Estimates, from a fitted model

# ML-estimated energy gap [eV]
Pmmm Eu$_{0.99}$Sr$_{0.01}$ZnS$_{2}$, 2.18
Ba$_{2}$Ti$_{4}$O$_{9}$F$_{2}$, 3.20
Ba$_{2.8}$Sr$_{0.2}$Er$_{2}$P$_{4}$S$_{16}$, 3.30
Rb2SiTeO6, 4.26
Sr0.8Ba1.2CrTaO6, 2.57
Cd$_{0.8}$Al$_{0.336}$In$_{1.764}$Ag$_{0.1}$Te$_{4}$, 1.21
LiC$_{4}$MnN$_{4}$, 3.94
CuGaS$_{0.34}$Se$_{1.66}$, 1.79